Rough figures, taken from calculations and perturbed at random

compound & symmetry & system & theory & remark & result \\
\hline
monoclinic HfO2 & P21/c & 1NN complex of C occupying one O site with the Y_Hf substitutional defect & approximate HSE06 & - & transition level above valence band (+2/0) 3.27 eV \\
diamond cubic Si & Fd-3m & S_Si-O_i complex & approximate HSE06 & - & energy of the +2/+1 transition above the valence band top 0.31 eV \\
monoclinic ZrO2 & - & extra F atom between lattice sites adjacent to N occupying one O site & approximate HSE06 & N_O–F_i(+3) can rearrange into a lower defect; the host may rearrange around N_O–F_i(+3); N_O–F_i(0) can rearrange into a lower defect; N_O–F_i can rearrange into a lower defect & ε(+3/0) − E_V 2.28 eV \\
Hf0.5Zr0.5O2 in hafnia's polar orthorhombic form, with Hf and Zr in alternate (001) planes & - & extra H atom between lattice sites paired with one H atom in an interstitial position at nearest-neighbour distance & approximate HSE06 & - & 0/-2 thermodynamic level (from VBM) 3.52 eV \\
C-type Sc2O3 & - & H_i interstitial & approximate HSE06 & - & +1/-1 ionization level above the VBM 3.61 eV \\
germanium & - & substitutional Sn on the Ge site directly beside an empty Ge lattice site & approximate HSE06 & - & -1/-2 level, VBM-referenced 0.4 eV \\
zinc-blende GaAs & F-43m & Cu_Ga substitution paired with sulfur at an arsenic site & approximate HSE06 & - & thermodynamic 0/-1 level above the valence band 0.57 eV \\
C & Fd-3m & C vacancy directly beside Mg at a site normally held by C & approximate HSE06 & Mg_C–v_C(-3) may not be converged & energy of the -2/-3 transition above the valence band top 3.89 eV \\
wurtzite GaN & - & Ga at an interstitial site directly beside the Fe_Ga substitutional defect & approximate HSE06 & Fe_Ga–Ga_i(+2) has rearranged away from the named sites; Fe_Ga–Ga_i(+1) has rearranged away from the named sites & +2/+1 ionization level above the VBM 1.92 eV \\
BN & F-43m & C_N-C_N complex & approximate HSE06 & - & 0/-1 thermodynamic level (from VBM) 1.68 eV \\
rutile SnO2 & P42/mnm & In_Sn-Sb_Sn complex & approximate HSE06 & - & +1/0 charge-state transition energy above the VBM 0.19 eV \\